ML-HSE06+SOC gives the junction between AlGaAs (Al fraction 0.25) and InGaP (In fraction 0.5625), strained to GaAs (001) (remark: this method failed a lab check) an E_c(second layer) - E_c(first layer) of -0.08 eV.
ML-HSE06+SOC predicts that Si0.78125Ge0.21875/Mn on Si0.65625Ge0.34375(001) (remark: this method failed a lab check) has an E_c(second layer) - E_c(first layer) of 0.36 eV.